Estimates for ideal, clean interfaces

SiO₂ (101̄1) (P3₂21) covered by Ge (110) (Fd3̄m) by ML-r2SCAN+rVV10 → separation work 1.81 J/m^2
BaMg₂P₂ (101̄1) (P3̄m1) covered by SrAu₂O₄ (112) (I4₁/a) by ML-r2SCAN+rVV10 → separation work 2.44 J/m^2
ZnS (110) (F4̄3m) covered by YAlO₃ (100) (Pnma) by ML-r2SCAN+rVV10 → separation work 1.5 J/m^2
P6/mmm SrPd5(11-21) on P-31c Ti6O(10-10) by ML-r2SCAN+rVV10 → separation work 4.3 J/m^2
Th₂N₂Te (103) (I4/mmm) covered by LaMg₂ (110) (Fd3̄m) by ML-r2SCAN+rVV10 (remark: this method failed a lab check: work of separation) → separation work 1.24 J/m^2
BaMgF₄ (010) (Cmc2₁) covered by FeNi₃ (110) (Pm3̄m) by ML-r2SCAN+rVV10 (remark: this method failed a lab check: work of separation) → separation work 0.6 J/m^2
MnTe (101̄2) (P6₃/mmc) covered by In₄Sn₃O₁₂ (001) (P1̄) by ML-r2SCAN+rVV10 → separation work 1.45 J/m^2
LaMg₃ (110) (Fm3̄m) covered by TiSe₂ (0001) (P3̄m1) by ML-r2SCAN+rVV10 → separation work 1.57 J/m^2
I41/a CaZnF4(101) on P63/mmc WS2(0001) by ML-r2SCAN+rVV10 → separation work 0.29 J/m^2
Cmce Ga(100) on I4/mmm TiAl3(101) by ML-r2SCAN+rVV10 → separation work 2.65 J/m^2
ZrRu (100) (Pm3̄m) covered by LaSn₃ (100) (Pm3̄m) by ML-r2SCAN+rVV10 → separation work 4.13 J/m^2
CaTe (100) (Fm3̄m) covered by NiSi₂ (111) (Fm3̄m) by ML-r2SCAN+rVV10 (remark: this method failed a lab check: work of separation) → separation work 0.6 J/m^2
R-3m AgInO2(01-12) on Pn-3m Ag2O(110) by ML-r2SCAN+rVV10 → separation work 1.38 J/m^2
MoSe₂ (0001) (P6₃/mmc) covered by NbN (101̄0) (P6̄m2) by ML-r2SCAN+rVV10 (remark: this method failed a lab check: work of separation) → separation work 0.44 J/m^2
B-terminated MgB₂ (0001)/Cu₃Au (111) interface by ML-r2SCAN+rVV10 (remark: this method has passed no lab check, and failed one on pairs that react) → ideal work of separation (W_sep) 3.59 J/m^2
Fm-3m LuS(100) on Fm-3m HfB12(100) by ML-r2SCAN+rVV10 → separation work 2.88 J/m^2
I4/mmm Ba2ZrO4(001) on P21/c As2Se3(010) by ML-r2SCAN+rVV10 → separation work 0.45 J/m^2
Fd-3m MgCu2(100) on P-421m AgYTe2(001) by ML-r2SCAN+rVV10 (remark: this method failed a lab check: work of separation) → separation work 1.07 J/m^2
NbTe₂ (201̄) (C2/m) covered by HgIn (011̄2) (R3̄m) by ML-r2SCAN+rVV10 → separation work 0.66 J/m^2
Fm-3m Co2MnSi(110) on Im-3m Ta(111) by ML-r2SCAN+rVV10 → separation work 4.26 J/m^2
InN (101̄0) (P6₃mc) covered by GeSe (100) (Pnma) by ML-r2SCAN+rVV10 → separation work 1.27 J/m^2
Ba₂HfS₄ (110) (I4/mmm) covered by MgH₂ (110) (P4₂/mnm) by ML-r2SCAN+rVV10 → separation work 0.78 J/m^2
Sc-terminated ScB₂ (112̄1)/Cu (001) interface by ML-r2SCAN+rVV10 (remark: this method has passed no lab check, and failed one on pairs that react) → ideal work of separation (W_sep) 2.98 J/m^2
NiTe₂ (0001) (P3̄m1) covered by V₂C (010) (Pbcn) by ML-r2SCAN+rVV10 → separation work 2.29 J/m^2
TeO₂ (100) (P4₁2₁2) covered by Co₂Si (001) (Pnma) by ML-r2SCAN+rVV10 (remark: this method failed a lab check: work of separation) → separation work 2.41 J/m^2
Zr₃Al₃C₅ (0001) (P6₃/mmc) covered by RuB₂ (110) (Pmmn) by ML-r2SCAN+rVV10 → separation work 2.84 J/m^2
Im-3m Fe(110) on Pmmn Cu3Sn(021) by ML-r2SCAN+rVV10 → separation work 3.19 J/m^2
Mo₂N (100)/Os (0001) interface by ML-r2SCAN+rVV10 (remark: this method has passed no lab check, and failed one on pairs that react) → ideal work of separation (W_sep) 4.39 J/m^2
Si (100) (Fd3̄m) covered by Pd (110) (Fm3̄m) by ML-r2SCAN+rVV10 (remark: this method failed a lab check: work of separation) → separation work 5.26 J/m^2
Ni₃N (0001) (P6₃22) covered by MoB₂ (101̄4) (R3̄m) by ML-r2SCAN+rVV10 → separation work 4.19 J/m^2
Au (100) (Fm3̄m) covered by Pd₄S (110) (P4̄2₁c) by ML-r2SCAN+rVV10 → separation work 3.01 J/m^2
W(110) on TiSi2(111) (C54 structure) by ML-r2SCAN+rVV10 (remark: this method has passed no lab check, and failed one on pairs that react) → ideal work of separation (W_sep) 4.09 J/m^2